ML-r²SCAN+rVV10 gives TiAl(101) on a fluorite-type BaF₂(111) substrate (remark: this method failed a lab check) a work of separation of 0.7 J/m².